Machine-learning estimates, not calculations

## β-Si3N4 [P63/m], K_Si-Sb_Si complex
surrogate HSE06 results
remark: shallow levels aren't counted
+1/0 level relative to the VBM: 0.78 eV

## alpha-Al2O3 [R-3c], nearest-neighbour configuration of Ni occupying one Al site and one Ge atom in place of a host Al atom
surrogate HSE06 results
remark: shallow levels aren't counted
E(-2/-3) − E_VBM: 6.96 eV

## monoclinic HfO2, Li_i interstitial beside a Hf interstitial
ML-predicted HSE06 results
remark: shallow levels aren't counted
+2/+1 ionization level above the VBM: 4.46 eV

## diamond-cubic Ge [Fd-3m], Sb_Ge substitutional defect and one Cr atom in an interstitial position side by side
surrogate HSE06 results
remark: shallow levels aren't counted
transition level above valence band (+2/+1): 0.38 eV

## low quartz (SiO2), Fe_Si-Ge_Si complex
ML-estimated HSE06 results
remark: shallow levels aren't counted
-1/-2 level, VBM-referenced: 7.75 eV

## rhombohedral perovskite LaAlO3, substitutional N on the O site adjacent to the Sc_La substitutional defect
surrogate HSE06 results
remark: shallow levels aren't counted
transition level above valence band (+5/+4): 0.15 eV

## 3C-SiC, O on C's site next to Pt on C's site
ML-estimated HSE06 results
remark: shallow levels aren't counted
location of ε(+2/+1) above the valence band edge: 0.96 eV

## monoclinic ZrO2 [P21/c], Ti on the Zr site paired with Ti replacing a Zr atom
ML-estimated HSE06 results
remark: shallow levels aren't counted
E(+1/0) − E_VBM: 0.45 eV

## Si2N2O [Cmc21], S_N-Co_i pair
ML-estimated HSE06 results
remark: shallow levels aren't counted
transition level above valence band (+1/0): 3.72 eV

## cubic BN, Mg_B-Co_i complex
ML-estimated HSE06 results
remark: shallow levels aren't counted
+1/0 level relative to the VBM: 2.74 eV

## wurtzite GaN, C_N-O_i complex
ML-estimated HSE06 results
remark: shallow levels aren't counted
ε(+3/+1) − E_V: 0.46 eV

## ceria (CeO2), nearest-neighbor pair of a Sc atom occupying a Ce site and As in place of one Ce atom
estimated HSE06 results
remark: shallow levels aren't counted
transition level above valence band (+1/0): 0.85 eV

## rutile SnO2 [P42/mnm], Sc at a site normally held by Sn directly beside Mg at a site normally held by Sn
surrogate HSE06 results
remark: shallow levels aren't counted
-1/-2 charge-state transition energy above the VBM: 1.61 eV

## bixbyite In2O3, single W atom replacing In and Ta occupying one In site side by side
ML-HSE06 results
remark: shallow levels aren't counted
transition level above valence band (+5/+4): 2.01 eV

## bixbyite Y2O3, Si on Y's site next to interstitial N
estimated HSE06 results
remark: shallow levels aren't counted
transition level above valence band (0/-1): 3.73 eV

## hexagonal La2O3 [P-3m1], C on La's site next to a vacancy of La
surrogate HSE06 results
remark: shallow levels aren't counted
transition level above valence band (-2/-4): 4.37 eV